ML estimates for known or invented materials.

ML-r2SCAN run on Sc3NiPd2Sn3 (No. 189) finished: states at the Fermi level = 0.27 per eV per atom
ML-r2SCAN run on TlZrSb (P4/nmm) finished: states at the Fermi level = 0.53 per eV per atom
ML-r2SCAN run on Mg4Y3 (No. 71) finished: states at the Fermi level = 0.8 per eV per atom
ML-r2SCAN+rVV10 run on Cu2GaMnTe4 (No. 42) finished: states at the Fermi level = 0.27 per eV per atom
ML-r2SCAN run on Co3MgSn2 (No. 191) finished: states at the Fermi level = 0.44 per eV per atom
ML-r2SCAN run on Ti19Nb2Pt6Rh15 (No. 8) finished: states at the Fermi level = 0.63 per eV per atom
ML-r2SCAN run on ErPdCu4 (No. 216) finished: states at the Fermi level = 0.60 per eV per atom
ML-r2SCAN+rVV10 run on La6GeAs2S3 (C2/m) finished: states at the Fermi level = 0.32 per eV per atom
ML-r2SCAN run on Ta3Zn3Al (No. 44) finished: states at the Fermi level = 0.33 per eV per atom
ML-r2SCAN run on BaGaGe2 (No. 164) finished: states at the Fermi level = 0.18 per eV per atom
ML-r2SCAN run on Ba3Sr2Pd (No. 12) finished: states at the Fermi level = 0.8 per eV per atom
ML-r2SCAN run on ZrPd6In6 (No. 71) finished: states at the Fermi level = 0.47 per eV per atom